# A fitted model's guesses for known or invented materials (not calculations)

Crystal  Theory  Remark  Unrelaxed work of separation [J/m²]
Ru3Re on amorphous Al2O3  ML-r2SCAN meta-GGA  a learned potential made the glass  1.64